- Al2GeSe(001) (I-42d, #122): ML-r2SCAN+rVV10 estimated surface electronic gap 0.94 eV
- KPb2Cl5(101) (I4/mcm, #140): ML-r2SCAN+rVV10 estimated surface electronic gap 3.96 eV
- C30H28Cl2N4O2Pt(110) (P-1, #2): ML-r2SCAN+rVV10 estimated surface electronic gap 2.09 eV
- Na2Sn(OH)6(010) (P2_1/c, #14): ML-r²SCAN estimated surface electronic gap 4.36 eV
- MgIn3SnP5(1-11) (P1, #1): ML-r2SCAN+rVV10 estimated surface electronic gap 1.14 eV
- Ba2TiTe4(110) (Pc, #7): ML-r2SCAN+rVV10 estimated surface electronic gap 1.23 eV
- Sc9Al4Bi3Se24(110) (Cmc2_1, #36): ML-r²SCAN estimated surface electronic gap 1.27 eV
- Cd2SiS4(001) (I-42m, #121): ML-r²SCAN estimated surface electronic gap 2.49 eV
- AlNbO4(110) (C2/m, #12): ML-r2SCAN+U estimated surface electronic gap 3.58 eV
- LaScSiO5(01-4) (P-1, #2): ML-r2SCAN+U estimated surface electronic gap 4.33 eV
- AlFePd3O9(10-10) (P6_3/m, #176): ML-r2SCAN+U estimated surface electronic gap 0.30 eV
- FeHgF6 (P-1), (-111) surface: ML-r2SCAN+U estimated surface electronic gap 0.59 eV
- Pb(N3)Cl(001) (P2_1/m, #11): ML-r²SCAN estimated surface electronic gap 3.09 eV
- MgTi2ZnF12(11-20) (R3m, #160): ML-r²SCAN estimated surface electronic gap 3.99 eV
- Ca2ZnWO6(110) (Fm-3m, #225): ML-r²SCAN estimated surface electronic gap 2.83 eV
- ZnCa2V2O8 (R-3), (0001) surface: ML-r²SCAN estimated surface electronic gap 3.78 eV
- Cu3AgP8(100) (P2_1, #4): ML-r2SCAN+rVV10 estimated surface electronic gap 0.66 eV
- CaY4O7(010) (Pmn2_1, #31): ML-r²SCAN estimated surface electronic gap 2.98 eV
- Tl4MnAs2S8(10-1) (C2/c, #15): ML-r2SCAN+rVV10 estimated surface electronic gap 1.41 eV
- MgSiO3(120) (Pnma, #62): ML-r²SCAN estimated surface electronic gap 5.36 eV
- Sr3MgSn2S8(111) (P2_1/c, #14): ML-r2SCAN+rVV10 estimated surface electronic gap 2.15 eV
- CaHBr (P4/nmm), (001) surface: ML-r2SCAN+rVV10 estimated surface electronic gap 4.31 eV
- MoO3(102) (P4/ncc, #130): ML-r²SCAN estimated surface electronic gap 1.37 eV
- MgFeO2 (P-4m2), (001) surface: ML-r2SCAN+rVV10 estimated surface electronic gap 1.11 eV